{"compound": "La8N3O5", "space_group": "R-3m, #166", "method": "ML-DFT-r2SCAN", "bulk modulus [GPa]": 134}